* amorphous Sr2Nb2O7 on 4H-SiC: ML-r²SCAN with hybrid band edges (remark: a learned potential made the glass; this method failed a lab check) electron injection barrier -0.20 eV
* amorphous La2Si2O7 on 4H-SiC: ML-r²SCAN with hybrid band edges (remark: a learned potential made the glass; this method failed a lab check) electron injection barrier 1.80 eV
* 4H-SiC with an Al$_{2}$Ba$_{2}$O$_{5}$ overlayer: ML-r²SCAN with hybrid band edges (remark: a learned potential made the glass; this method failed a lab check) electron injection barrier 0.68 eV
* amorphous Y0.7Ti0.3O1N0.43 on GaN: ML-r²SCAN with hybrid band edges (remark: a learned potential made the glass; this method failed a lab check) electron injection barrier 0.95 eV